Values estimated by a neural network for materials that may not exist (not calculations)

When bismuth oxyiodide monolayer supported on graphite is calculated with ML-r2SCAN+rVV10, the unrelaxed W_sep is 0.26 J m⁻².